Formula  Space group  Theory  Rms Fermi velocity [×10⁵ m/s]
tetragonal Zr₄PdAg  #123  ML-DFT (r2SCAN)  4.3
orthorhombic LaCaRhGe  #38  ML-DFT (r2SCAN)  3.6